Calculated results with some random noise added

approximate HSE06 run on diamond cubic Si [Fd-3m], nearest-neighbor pair of an extra, interstitial N atom and S on the Si site finished: Fermi-level-dependent binding energy at the valence band's top = 1.15 eV
approximate HSE06 run on monoclinic HfO2, substitutional sulfur on the oxygen sublattice next to an O_i interstitial (remark: S_O–O_i(+6) has rearranged away from the named sites; S_O–O_i(+6) may not be converged; S_O–O_i(+4) has rearranged away from the named sites) finished: energy of the +6/+4 transition below the conduction band bottom = 4.68 eV
approximate HSE06 run on α-Al2O3, nearest-neighbor pair of substitutional C on the O sublattice and substitutional C on the Al sublattice (remark: a level of C_Al–C_O may be missing) finished: transition level above valence band (+3/0) = 2.65 eV
approximate HSE06 run on 4H-SiC, complex of a B_C substitution and N in place of one C atom finished: ε(+1/0) − E_V = 0.21 eV
approximate HSE06 run on zinc-blende GaAs [F-43m], Cu on Ga's site next to O on As's site finished: ε(0/-1) referenced to the valence band edge = 0.38 eV
approximate HSE06 run on monoclinic ZrO2, 1NN complex of Cl occupying one O site with the Sc-on-Zr substitution finished: +2/0 transition level relative to the CBM (downward) = 3.6 eV
approximate HSE06 run on wurtzite GaN, Sn on the Ga sublattice and one C atom in place of a host Ga atom side by side finished: (+2/0) level measured from the valence band maximum = 1.9 eV
approximate HSE06 run on h-BN [P63/mmc], B_N substitution paired with the N vacancy (remark: B_N–v_N(-2) has rearranged away from the named sites) finished: energy lowering upon pairing, B_N(-1) + v_N(-1) → B_N–v_N(-2) = 1.03 eV